Machine-learning estimates for possibly hypothetical materials

According to ML-DD-RSH-CAM, the As_S defect in ScAsS3 (space group #62) (remark: further charges may be stable) has a trap level E_t − E_v (-/0) of 1.20 eV.
According to an ML model of a dielectric-dependent hybrid + spin-orbit coupling, the PbZrO3/La0.5Bi0.5InO3 heterojunction grown on PrScO3(001) (remark: this method failed a lab check) has a ΔE_c (La0.5Bi0.5InO3 relative to PbZrO3) of 0.47 eV.
According to ML-r²SCAN+rVV10, GdAgS2 (space group #92) has a hole effective mass m_h* of 1.09 mₑ.
At the ML-r²SCAN+rVV10 level, Sr3GeO(100) (Pnma) grown on AlAs(110) (F-43m) (remark: this method failed a lab check) shows an ideal work of separation (W_sep) of 1.10 J/m^2.
At the ML-r²SCAN+rVV10 level, a (11-22)-oriented surface of WB2S4 (space group #187) shows a surface formation energy of 1.28 J/m^2.
At the ML-r2SCAN level, the Vac_N^{×} defect in Hf2TiN3 (space group #71) (N-rich) shows a formation enthalpy of 3.39 eV.
According to ML-r2SCAN, Ba3Cd4Si4B4O21 (space group #7) (remark: without LO-TO splitting) has a highest Γ-point phonon frequency of 1202 cm-1.
According to ML-r2SCAN, a (1 0 0)-oriented surface of Li2B2Se3S (space group #5) has a surface formation energy of 0.42 J/m^2.